Estimates from a network trained on simulations for materials that may not exist (not first-principles results)

Compound, Symmetry, Theory, Remark, Result
Pb3(AsO4)2, R-3m, ML-r²SCAN, -, estimated gap slope with log volume -2.13 eV
CaMo2O5, P3m1, ML-r²SCAN, -, lead of parallel spins over the best other order -21 meV per magnetic atom
MgB4As4S, R3m, ML-r²SCAN, -, vibrational free energy (1000 K) -193 meV/atom
GdCoTeO6, P-31c, ML-r2SCAN+U and HSE06, -, ionic permittivity 8.0
La2Fe5PPt4Au2, P4/nmm, ML-r²SCAN, -, highest plasma frequency 3.46 eV
Sc2AgZn5, Pbam, ML-r²SCAN, -, interband ε2 (1 eV) 36.3
"R-3m RbNdSe2(0001) on F-43m BP(111)B, fit 2", -, ML-r2SCAN+rVV10, -, shortest distance across 3.34 Å
BaSrMo6O20, P-1, ML-r²SCAN, -, hole polaron mass 15.8 m_e
Li5Zn5Sb2, R-3m, ML-r²SCAN, -, sunlight absorbed by an opaque piece 43.5 %
amorphous Sn87Zn13 oxide, -, ML-r2SCAN+rVV10, a learned potential made the glass, mean coordination of the cations 5.72
V4AlN2S, P-6m2, ML-r²SCAN, -, lowest plasmon 18.3 eV
YAsS, Pnma, ML-r2SCAN+rVV10, -, cohesive energy with spin-orbit coupling 5.29 eV/atom